Machine-learning estimates, not calculations

At the ML-hybrid DFT (HSE06) level, a defect pair of substitutional Be on the C site and substitutional As on the Si site in 4H-SiC shows an association energy (positive = bound) for As_Si⁺ + Be_C²⁻ -> (As_Si-Be_C)⁻ of 1.91 eV.
At the ML-hybrid DFT (HSE06) level, a defect pair of substitutional P on the Ga site and substitutional N on the O site in beta-Ga2O3 shows an association energy (positive = bound) for N_O⁴⁺ + P_Ga²⁺ -> (N_O-P_Ga)⁶⁺ of -1.81 eV.
According to estimated hybrid DFT (HSE06), P migration by the vacancy mechanism in HfO2 (Pca21) (polar orthorhombic, on Hf's site, paired with a vacancy of Hf, charge -3) has a migration barrier of 3.74 eV.
According to ML-estimated hybrid DFT (HSE06), a defect pair of an interstitial Co atom and substitutional Ge on the Zr site in monoclinic ZrO2 (#14) has an association energy (positive = bound) for Ge_Zr²⁻ + Co_i⁺ -> (Ge_Zr-Co_i)⁻ of 1 eV.